Surrogate-model predictions

With ML-r²SCAN+rVV10, we obtain for VN(100) (Fm-3m) deposited on Sb2Se3(101) (Pnma) (remark: this method failed a lab check: work of separation) a W_sep of 0.7 J m⁻².

Calculations on ZrIr3(100) (Pm-3m) deposited on YSi2(10-10) (P6/mmm) with ML-r²SCAN+rVV10 yield a W_sep of 6.6 J m⁻².

Calculations on P-6m2 WN(10-12) on Cmcm NiB(010) with ML-r²SCAN+rVV10 yield a W_sep of 4.3 J m⁻².

Calculations on FeAl3Si2(110) (Pbcn) deposited on YZn(110) (Pm-3m) with ML-r²SCAN+rVV10 yield a W_sep of 2.5 J m⁻².

With ML-r²SCAN+rVV10, we obtain for Ta2Si(101) (I4/mcm) deposited on NaBr(100) (Fm-3m) (remark: this method failed a lab check: work of separation) a W_sep of 0.6 J m⁻².

Calculations on P63/mmc Al5C3N(0001) on R3m MoS2(0001) with ML-r²SCAN+rVV10 yield a W_sep of 0.8 J m⁻².

With ML-r²SCAN+rVV10, we obtain for MgCu2(110) (Fd-3m) deposited on Cu15Si4(110) (I-43d) a W_sep of 3.3 J m⁻².

Calculations on CaCN2(11-20) (R-3m) deposited on CsPbBr3(110) (Pm-3m) with ML-r²SCAN+rVV10 yield a W_sep of 0.4 J m⁻².

With ML-r²SCAN+rVV10, we obtain for Cs2P3(111) (Fmmm) deposited on SnF3(100) (Fm-3m) a W_sep of 0.4 J m⁻².

With ML-r²SCAN+rVV10, we obtain for SrZrO3(110) (Pm-3m) deposited on LaCuOSe(100) (P4/nmm) a W_sep of 1.1 J m⁻².

Calculations on RuO2(100) (P4_2/mnm) deposited on Cs2HgO2(110) (I4/mmm) with ML-r²SCAN+rVV10 (remark: this method failed a lab check: work of separation) yield a W_sep of 0.5 J m⁻².

Calculations on CoGa(111) (Pm-3m) deposited on KLuS2(0001) (R-3m) with ML-r²SCAN+rVV10 (remark: this method failed a lab check: work of separation) yield a W_sep of 0.5 J m⁻².